# Machine-learning estimates for materials that may not exist (not calculations)

According to ML-r2SCAN with HSE06's shift, Si₀.₆₃Y₀.₁₇Mg₀.₁₆Al₀.₀₄O₁.₂₆₂N₀.₃₁₅ glass (remark: a learned potential made the glass; this method failed a lab check) has a predicted Tauc gap of 5.37 eV. At the ML-r2SCAN with HSE06's shift level, amorphous Si78La17Zr5 oxide (remark: a learned potential made the glass; this method failed a lab check) shows a predicted Tauc gap of 6.28 eV. At the ML-r²SCAN level, PrNi₄B in No. 191 shows an E_form of -0.38 eV per atom. According to ML-r2SCAN with HSE06 band edges, the ZrRu/ZnO(0001) interface (remark: this method failed a lab check) has a Schottky barrier height for electrons of -0.67 eV. At the ML-r²SCAN level, a Hf₃GeC₅(010) slab in No. 63 shows an E_vac − EF of 4.33 eV. At the ML-HSE level, Sr₂BaTe₃ in No. 71 shows a high-frequency dielectric constant of 5.29. According to ML-r²SCAN, Hf and Sc on each other's sites in Sc4Hf2C5 in C2/m (charge: 0) has a defect formation energy E_form of a closely spaced antisite pair of 0.08 eV. According to ML-r2SCAN+rVV10 with HSE06 band edges, CuAu(101) on BeO(11−20) (wurtzite structure) has a Schottky barrier height for electrons of 5.47 eV. According to ML-r2SCAN+rVV10 with HSE06 band edges, nitrogen replacing oxygen in MgBaO₂ in No. 156 (at the defect's most favorable μ limit) (remark: further charges may be stable) has an E_form (EF at midgap) of 1.65 eV. At the ML-r²SCAN level, the (001) surface of HfRu3Al2 in P4/mmm shows an E_vac − EF of 3.92 eV. According to ML-r2SCAN+U, Mg2ScUO6 in P21/c has a me* of 4.1 m₀. At the ML-r²SCAN level, KCaZnScSi₄O₁₂ in No. 5 shows an E_form of -3.03 eV per atom.